Estimated by a model fitted to DFT

Task: estimate the surrogate r2SCAN+rVV10 result for a film of orthorhombic HfSi (001) on orthorhombic Sr$_2$Si (100) (remark: this method failed a lab check: work of separation).
Answer: work of separation 1.2 J/m²

Task: estimate the surrogate r2SCAN+rVV10 result for Cmcm TlI(010) on Pna21 MgGeN2(100).
Answer: work of separation 0.8 J/m²